According to ML-r²SCAN, a neutral Mg-site vacancy (V_Mg) in MgPd2AlSi2 [No. 62] (Mg-rich) has a defect formation enthalpy ΔH_f of 1.80 eV. At the ML-r²SCAN level, a neutral Au vacancy in BaAuIn2Ge [I4mm] (Au-rich) shows a defect formation enthalpy ΔH_f of 1.44 eV. At the ML-r²SCAN level, a neutral O-site vacancy (V_O) in Na5Sr3Mn4Hf4O24 [No. 215] (O-rich) shows a defect formation enthalpy ΔH_f of 0.25 eV. According to ML-r²SCAN, a neutral Hg-site vacancy (V_Hg) in ordered Hg0.25Cd0.75S [No. 215] (Hg-rich) has a defect formation enthalpy ΔH_f of 3.03 eV. According to ML-r2SCAN+U, a neutral O-site vacancy (V_O) in Cr2GeO4 [No. 70] (O-rich) has a defect formation enthalpy ΔH_f of 4.08 eV. According to ML-r²SCAN, a neutral Al-site vacancy (V_Al) in Na2Zn9Al8 [No. 194] (Al-rich) has a defect formation enthalpy ΔH_f of 0.31 eV. According to ML-r²SCAN, a neutral vanadium-site vacancy (v_V) in CaZr4(VO4)6 [No. 148] (V-rich) has a defect formation enthalpy ΔH_f of 12.45 eV. At the ML-r²SCAN level, a neutral O-site vacancy (V_O) in BaLa2ZnO5 [No. 140] (O-rich) shows a defect formation enthalpy ΔH_f of 5.28 eV. According to ML-r2SCAN+rVV10, a neutral Al-site vacancy (V_Al) in ordered In0.5Al0.5Sb [No. 115] (Al-rich) has a defect formation enthalpy ΔH_f of 2.79 eV. At the ML-r²SCAN level, a neutral Pt vacancy in ScPt4Mg4 [P63/mmc] (Pt-rich) shows a defect formation enthalpy ΔH_f of 1.74 eV. According to ML-r2SCAN+rVV10, a neutral S-site vacancy (V_S) in Na2MnZr2S6 [No. 12] (S-rich) has a defect formation enthalpy ΔH_f of 4.13 eV. At the ML-r²SCAN level, a neutral Sb-site vacancy (V_Sb) in LaRu2Sb2 [No. 139] (Sb-rich) shows a defect formation enthalpy ΔH_f of 2.56 eV.